# Learned estimates of DFT results

formula; space group; case; functional; remark; acceptor level (0/−1) above Ev [eV]
EuRhF6; R-3; F monovacancy (V_F); ML-DD-RSH-CAM; further charges may be stable; 5.1